Rough figures, taken from calculations and perturbed at random

- zincblende zinc sulphide, H interstitial defect next to a S vacancy: approximate HSE transition level above valence band (+3/+1) 0.01 eV